Rough figures, taken from calculations and perturbed at random

According to approximate HSE, Y on Al's site next to interstitial N in wurtzite AlN [P63mc] has a (-/3-) defect level above the top of the valence band of 4.94 eV.
According to approximate HSE, the vacancy-phosphorus pair (Va_Se–P_Se) in 2H-tungsten diselenide has an acceptor ionization energy (0/-) of 0.63 eV.
At the approximate HSE level, In_i diffusion in monoclinic zirconia [No. 14] (monoclinic, charge state +3) shows a migration barrier within the (-1 0 2) plane of 1.68 eV.
According to approximate HSE, the hydrogen-titanium pair (H_i–Ti_Hf) in tetragonal hafnium silicate [No. 141] has a (+/0) defect level above the top of the valence band of 3.37 eV.
At the approximate HSE level, the nitrogen-hafnium pair (N_O–Hf_Ge) in alpha-quartz germanium dioxide [No. 152] shows an acceptor ionization energy (0/-) of 3.75 eV.
According to approximate HSE, Li migration by the interstitial mechanism in ZnTe [F-43m] (zinc-blende, charge +1) has a 3D migration energy barrier E_m of 0.31 eV.
At the approximate r²SCAN level, Va_Pt-mediated Mg_Pt diffusion in cubic platinum [No. 225] (fcc) shows a 3D migration energy barrier E_m of 0.86 eV.
At the approximate r²SCAN level, N migration by the interstitial mechanism in Y3Al5O12 [Ia-3d] (garnet, charge -1) shows a migration barrier height along [1 1 -1] of 0.35 eV.